Meanwhile, the ML-estimated enthalpy of formation of SiGa3 is -0.22 eV/atom.